Crystal  Space group  Case  Functional  Result
CeCaN2  R-3m, No. 166  -  ML-r2SCAN  optical dielectric constant calculated with r2SCAN 8.2
amorphous SiYTaOx (Si:Y:Ta = 69:19:12)  -  -  an ML model of a learned potential  dens. 3.37 g cm⁻³
Cu  Fm-3m  dilute In solute  ML-r2SCAN  solution energy relative to the elemental solute 0.38 eV
Fe4Sc3LuO12  Pnnm, No. 58  -  ML-r2SCAN+U and HSE06  electronic contribution to the dielectric constant 5.01